Estimates for ideal, clean interfaces

surrogate r²SCAN+rVV10 gives hcp Lu(10-11) deposited on cubic MgAg(110) a work of separation of 2.28 J m⁻².
surrogate r²SCAN+rVV10 predicts that antifluorite Na2O(111) deposited on β-BaO2H2(001) has a work of separation of 0.81 J m⁻².
surrogate r²SCAN+rVV10 predicts that Ir(111) on Al2O3(11−20) (corundum structure) (remark: this method failed a lab check: a work of adhesion's change between two substrates) has a work of separation of 1.29 J m⁻².
surrogate r²SCAN+rVV10 gives Fm-3m YH2(110) on C2/c ZnSiO3(100) (remark: this method failed a lab check: work of separation) a work of separation of 2.61 J m⁻².
surrogate r²SCAN+rVV10 gives monoclinic TaS3(10-1) deposited on tetragonal Ta2Ni(101) a work of separation of 2.91 J m⁻².
surrogate r²SCAN+rVV10 gives Pm-3m NbO(110) on F-43m CuCl(110) (remark: this method failed a lab check: work of separation) a work of separation of 1.22 J m⁻².
surrogate r²SCAN+rVV10 gives tetragonal BaNb7O9(001) deposited on rhombohedral LiPb(11-20) a work of separation of 1.03 J m⁻².
surrogate r²SCAN+rVV10 predicts that tetragonal CdSiAs2(101) deposited on cubic TiNiSn(110) has a work of separation of 1.79 J m⁻².
surrogate r²SCAN+rVV10 gives fcc Cu(100) deposited on α-Pt2Si(101) a work of separation of 2.92 J m⁻².
surrogate r²SCAN+rVV10 gives Pm-3n Nb3Te(111) on Pm-3m VTc(111) a work of separation of 5.52 J m⁻².
surrogate r²SCAN+rVV10 predicts that Cmcm ZrSi(010) on I4/mmm Th2N2Te(101) (remark: this method failed a lab check: work of separation) has a work of separation of 0.93 J m⁻².
surrogate r²SCAN+rVV10 gives Rh(111) on WB(110) (α-MoB structure) (remark: this method has passed no lab check, and failed one on pairs that react) a work of separation of 4.67 J m⁻².
surrogate r²SCAN+rVV10 predicts that cubic Si(110) deposited on cubic Li2S(110) has a work of separation of 1.25 J m⁻².
surrogate r²SCAN+rVV10 predicts that pyrite-type PtAs2(100) deposited on tetragonal GeO2(110) has a work of separation of 1.1 J m⁻².
surrogate r²SCAN+rVV10 gives orthorhombic ScSi(001) deposited on cubic Co2MnSi(111) a work of separation of 3.75 J m⁻².
surrogate r²SCAN+rVV10 gives C15 MgCu2(100) deposited on hexagonal V2AlC(0001) a work of separation of 3.67 J m⁻².
surrogate r²SCAN+rVV10 predicts that hexagonal WN(0001) deposited on Cu3Au-type PaIr3(110) has a work of separation of 5.91 J m⁻².
surrogate r²SCAN+rVV10 gives η′-Cu6Sn5(100) deposited on cubic BeSe(110) (remark: this method failed a lab check: work of separation) a work of separation of 0.69 J m⁻².
surrogate r²SCAN+rVV10 gives Fm-3m ZrN(100) on Pmmn Cu3Al(001) a work of separation of 2.11 J m⁻².
surrogate r²SCAN+rVV10 gives hexagonal Hf5Si3(10-10) deposited on monoclinic Sr2Ru3O10(10-1) a work of separation of 6.19 J m⁻².
surrogate r²SCAN+rVV10 gives AuCu3-type TmIn3(111) deposited on cubic PbTe(100) (remark: this method failed a lab check: work of separation) a work of separation of 0.85 J m⁻².
surrogate r²SCAN+rVV10 gives B2 HoMg(100) deposited on trigonal Ti3O(10-11) a work of separation of 2.91 J m⁻².
surrogate r²SCAN+rVV10 predicts that cubic HfN(100) deposited on orthorhombic KO(010) (remark: this method failed a lab check: work of separation) has a work of separation of 0.89 J m⁻².
surrogate r²SCAN+rVV10 gives bcc W(100) deposited on rock-salt HgPo(100) a work of separation of 3.09 J m⁻².
surrogate r²SCAN+rVV10 gives hexagonal Ti5Si3(10-10) deposited on rhombohedral GeTe(11-20) (remark: this method failed a lab check: work of separation) a work of separation of 2.58 J m⁻².
surrogate r²SCAN+rVV10 predicts that P63/mmc C(0001) on P-3m1 Li2CeP2(0001) (remark: this method failed a lab check: work of separation) has a work of separation of 0.31 J m⁻².
surrogate r²SCAN+rVV10 predicts that cubic Ge(111) deposited on rhombohedral Ba2PCl(0001) has a work of separation of 0.68 J m⁻².
surrogate r²SCAN+rVV10 gives cubic NdB6(111) deposited on tetragonal TaO2(101) a work of separation of 1.95 J m⁻².
surrogate r²SCAN+rVV10 gives anti-ThCr2Si2-type Gd2BiO2(001) deposited on loellingite FeAs2(101) (remark: this method failed a lab check: work of separation) a work of separation of 2.59 J m⁻².
surrogate r²SCAN+rVV10 predicts that trigonal SrMg2N2(0001) deposited on monoclinic BeP2(11-1) has a work of separation of 1.34 J m⁻².
surrogate r²SCAN+rVV10 predicts that orthorhombic V2B3(111) deposited on hexagonal Sr(0001) has a work of separation of 2.1 J m⁻².
surrogate r²SCAN+rVV10 gives I4/mcm Pt3Ge(112) on F-43m CdTe(110) (remark: this method failed a lab check: work of separation) a work of separation of 1.27 J m⁻².